Surrogate-model predictions

According to ML-predicted HSE06, a V_O vacancy next to a N atom at an interstitial site in monoclinic HfO2 (remark: shallow levels aren't counted) has a +3/+1 thermodynamic level (from VBM) of 1.59 eV.
According to ML-HSE06, the Be_Al-Sr_Al complex in α-Al2O3 (R-3c) (remark: shallow levels aren't counted) has an energy of the 0/-1 transition above the valence band top of 1.58 eV.
According to ML-estimated HSE06, Sn in place of one Al atom beside substitutional P on the N sublattice in wurtzite AlN (remark: shallow levels aren't counted) has a transition level above valence band (+3/+2) of 0.07 eV.
At the surrogate HSE06 level, a complex of a Ba_Zr substitution and a H_i interstitial in monoclinic ZrO2 (P21/c) (remark: shallow levels aren't counted) shows a thermodynamic -1/-3 level above the valence band of 4.29 eV.